Surrogate-model predictions

At the surrogate r2SCAN+rVV10 level, the Pm (0001)/CsAgO (110) interface (remark: this method failed a lab check: work of separation) shows a work of separation of 1.79 J/m².
At the surrogate r2SCAN+rVV10 level, the cubic niobium nitride (100)/yttrium monosilicide (001) interface shows a work of separation of 1.64 J/m².
At the surrogate r2SCAN+rVV10 level, the lanthanum dihydride (110)/Zr₃AlN (001) interface shows a work of separation of 1.4 J/m².
According to surrogate r2SCAN+rVV10, the hafnium (0001)/PtIn₂ (110) interface has a work of separation of 3.21 J/m².
According to surrogate r2SCAN+rVV10, the discandium carbide (0001)/sodium yttrium sulfide (0001) interface (remark: this method failed a lab check: work of separation) has a work of separation of 0.33 J/m².
At the surrogate r2SCAN+rVV10 level, the TaRu (110)/trivanadium silicide (111) interface shows a work of separation of 4.55 J/m².
According to surrogate r2SCAN+rVV10, the neodymium monotelluride (100)/copper germanium telluride (010) interface has a work of separation of 0.8 J/m².
According to surrogate r2SCAN+rVV10, the CoGa₃ (001)/LaMg₃ (111) interface has a work of separation of 2.92 J/m².
According to surrogate r2SCAN+rVV10, P3121 AlPO4(0001) on Pnnm CaBr2(110) has a work of separation of 0.59 J/m².
According to surrogate r2SCAN+rVV10, the dihafnium sulfide (0001)/sodium oxide (111) interface (remark: this method failed a lab check: work of separation) has a work of separation of 0.62 J/m².
According to surrogate r2SCAN+rVV10, F-43m BeTe(110) on Ia-3 Lu2O3(110) has a work of separation of 0.65 J/m².
According to surrogate r2SCAN+rVV10, the copper diselenide (010)/scandium monoselenide (100) interface has a work of separation of 1.76 J/m².
At the surrogate r2SCAN+rVV10 level, the Ru₅Si₃ (100)/iron disilicide (010) interface (remark: this method failed a lab check: work of separation) shows a work of separation of 4.18 J/m².
According to surrogate r2SCAN+rVV10, P63/mmc Nb2GaC(0001) on P21/c Pt5Se4(001) has a work of separation of 3.38 J/m².
According to surrogate r2SCAN+rVV10, Pm-3m LaCd(111) on Pm-3m MgAg(111) has a work of separation of 2.06 J/m².
At the surrogate r2SCAN+rVV10 level, the niobium gallium carbide (101̄0)/zinc (101̄0) interface shows a work of separation of 2.05 J/m².
According to surrogate r2SCAN+rVV10, copper (001) on lithium oxide (110) (remark: this method failed a lab check: a work of adhesion's change between two substrates) has a work of separation of 1.11 J/m².
At the surrogate r2SCAN+rVV10 level, the molybdenum phosphide (0001)/titanium (101̄0) interface shows a work of separation of 5.2 J/m².
At the surrogate r2SCAN+rVV10 level, the arsenic telluride (201)/strontium peroxide (001) interface shows a work of separation of 0.22 J/m².
At the surrogate r2SCAN+rVV10 level, the palladium silicide (0001)/tantalum dioxide (100) interface shows a work of separation of 1.32 J/m².
According to surrogate r2SCAN+rVV10, the Ca₄Sb₂O (001)/Zr₃GeO₈ (101) interface has a work of separation of 1.63 J/m².
According to surrogate r2SCAN+rVV10, the aluminum fluoride (101̄4)/hexagonal silicon nitride (101̄0) interface has a work of separation of 0.95 J/m².
According to surrogate r2SCAN+rVV10, the PrCd (100)/dicesium trisulfide (010) interface (remark: this method failed a lab check: work of separation) has a work of separation of 1.62 J/m².
According to surrogate r2SCAN+rVV10, P-62m Pd2Si(10-10) on P21/m Nb2Se3(10-1) has a work of separation of 1.12 J/m².